Properties predicted by machine learning for known or invented materials (not calculations)

ML-r2SCAN run on Ca8AgAu2 (space group Cm) finished: reflectance at the dip = 57 %
ML-r2SCAN run on TlFrTiZrO6 (space group R3m) finished: predicted smallest direct band-gap energy E_g,dir = 2.3 eV
ML-r2SCAN run on SrThOs4B4 (space group F222) finished: avg. Im ε_inter for λ from 800 to 2500 nm = 22
ML-r2SCAN run on Zr6CoCd2 (space group Amm2) finished: reflectance at a wavelength of 550 nm = 54 %